These calculated values have been blurred a little, so none is exact

crystal, symmetry, case, theory, remark, result
zinc-blende Si0.5Ge0.5, F-43m, "C dopant on a Si site next to a Si vacancy, an ordered alloy", approximate HSE, C_Si–v_Si(-2) can rearrange into a lower defect; C_Si–v_Si(-3) can rearrange into a lower defect; C_Si–v_Si can rearrange into a lower defect; at or just beyond a band edge in HSE06, transition level ε(3-/2-) measured from the VBM 0.95 eV
monoclinic HfO2, P21/c, La on Hf's site next to W on Hf's site, approximate HSE, -, transition level ε(2-/-) measured from the VBM 5.24 eV